Estimates from a network trained on simulations for materials that may not exist:

LaCoN3 (P4bm) by ML-DFT-HSE06 → estimated band gap Eg 0.07 eV